Rough figures, taken from calculations and perturbed at random

We ran approximate HSE06 on the S-on-O substitution directly beside Sn substituting for Hf in monoclinic HfO2 (remark: S_O–Sn_Hf(+8) has rearranged away from the named sites; the host may rearrange around S_O–Sn_Hf(+8); S_O–Sn_Hf(+8) may not be converged; S_O(+8) may not be converged; a level of S_O–Sn_Hf may be missing) and found that its stabilization energy of the pair in S_O(+8) + Sn_Hf(0) → S_O–Sn_Hf(+8) is -0.37 eV. We ran approximate HSE06 on the H_i-O_i complex in InGaZnO4 (P2/m) (an ordered alloy) and found that its complex binding energy, H_i(+1) + O_i(-2) → H_i–O_i(-1) is 2.01 eV. When a vacant Si site next to a H_i interstitial in β-Si3N4 (P63/m) is calculated with approximate HSE06 (remark: v_Si(-4) may not be converged; v_Si can rearrange into a lower defect), the binding energy of the pair in charge state -3 is 5.3 eV. We ran approximate HSE06 on the B_Si-H_i pair in hafnon, HfSiO4 and found that its binding energy of the pair in charge state +1 is 0.39 eV. We ran approximate HSE06 on a complex of Ti at a site normally held by Al and Sc substituting for Al at nearest-neighbour separation in wurtzite AlN (P63mc) and found that its equilibrium binding energy at mid-gap is -0.05 eV. We ran approximate HSE06 on the Sb_Si-Cl_i complex in diamond cubic Si (Fd-3m) (remark: Sb_Si–Cl_i(+2) is lower with its parts further apart) and found that its binding energy with the Fermi level at mid-gap is -0.63 eV. We ran approximate HSE06 on substitutional Nb on the Zr site next to the Ca-on-Zr substitution in monoclinic ZrO2 and found that its binding energy of the -2 complex is -0.14 eV. We ran approximate HSE06 on a complex of a single H interstitial and La occupying one Al site at nearest-neighbour separation in alpha-Al2O3 and found that its binding energy with the Fermi level at the conduction band's bottom is 0.02 eV.